# Output of a DFT surrogate for known or invented materials (not calculations)

[ML-r2SCAN+rVV10] Sn2InZn7 [I4/mmm, No. 139]: plasmonic quality −ε1/ε2 at 633 nm = 1.19
[ML-DFT-r2SCAN] Tb2Y6Te5S3 [Fmm2]: plasmonic quality −ε1/ε2 at 633 nm = 0.20
[ML-DFT-r2SCAN] Ga10In4Sr2Ge3 [Cm, No. 8]: plasmonic quality −ε1/ε2 at 633 nm = 0.45
[ML-DFT-r2SCAN] Al3Ga2Sr [C2/m, No. 12]: plasmonic quality −ε1/ε2 at 633 nm = 0.15
[ML-r2SCAN+rVV10] Hf3Ta2Ge3 [P63/mcm]: plasmonic quality −ε1/ε2 at 633 nm = 0.00
[ML-r2SCAN+rVV10] Sc6PHf3Se2 [C2/m, No. 12]: plasmonic quality −ε1/ε2 at 633 nm = 0.02
[ML-DFT-r2SCAN] Hf3Ir4Ge2 [P-62m]: plasmonic quality −ε1/ε2 at 633 nm = 0.00
[ML-r2SCAN+rVV10] AgPd3Pt3Au [P-1]: plasmonic quality −ε1/ε2 at 633 nm = 0.79
[ML-DFT-r2SCAN] Cu5Ga2La4 [P2/m, No. 10]: plasmonic quality −ε1/ε2 at 633 nm = 0.39
[ML-DFT-r2SCAN] La2Ni18Ge3Pt3 [P2/m]: plasmonic quality −ε1/ε2 at 633 nm = 0.30
[ML-r2SCAN+rVV10] ZnTc2Ti3 [P-3m1, No. 164]: plasmonic quality −ε1/ε2 at 633 nm = 0.00
[ML-DFT-r2SCAN] Zn3Ni13 [I4/mmm, No. 139]: plasmonic quality −ε1/ε2 at 633 nm = 0.60
[ML-DFT-r2SCAN] SnRh5 [Cmmm, No. 65]: plasmonic quality −ε1/ε2 at 633 nm = 0.60
[ML-DFT-r2SCAN] Ge2Ru9Zn [P4/mmm]: plasmonic quality −ε1/ε2 at 633 nm = 0.29
[ML-DFT-r2SCAN] V2CSb [R-3m, No. 166]: plasmonic quality −ε1/ε2 at 633 nm = 0.21
[ML-DFT-r2SCAN] Sc4YSb2 [Cmmm, No. 65]: plasmonic quality −ε1/ε2 at 633 nm = 0.02